# Neural-network predictions (not first-principles results)

Formula, Symmetry, Case, Method, Remark, Result
C₆H₁₈SbBr₂NSi₂, #2, -, ML-r2SCAN+rVV10, -, hole mass 6.8 m_e
In(101) on Si-terminated RuSi(111), -, -, ML-r2SCAN+rVV10, this method failed a lab check, work of separation 1.82 J/m²
Er₇FeI₁₂(11-26) slab, #148, -, ML-r2SCAN+rVV10, -, surface energy 0.28 J/m2
Ru2ZnSn, P63/mmc, "neutral Zn vacancy, Zn-rich", ML-r²SCAN, -, formation energy 1.32 eV